Values estimated by a neural network (not calculations)

ML-r2SCAN+rVV10 run on Ga2GeSe2 (Imma) finished: conduction-band effective mass = 0.15 m₀
ML-r2SCAN+U+rVV10 run on H2MnI4 (Pnna, No. 52) finished: conduction-band effective mass = 2.0 m₀